Estimates, from a fitted model

EuH2K3O10Ti3 is known to have a room-temperature ML-estimated low-frequency dielectric constant of 13.

Recall: the ML-estimated dielectric constant of Mn3O6Sc2 is 17.1.